Values estimated by a neural network for materials that may not exist (not first-principles results):

Within an ML model of a dielectric-dependent hybrid + SOC, a LaScO3/PbHfxTi1−xO3 (x = 0.75) heterostructure (substrate: KTaO3(001)) (remark: this method failed a lab check) is found to have an electron barrier from the first layer into the second of -2.27 eV.
triclinic Fe2Ru13 (2-10) (P-1) was studied in ML-r2SCAN, where its work function equals 4.94 eV.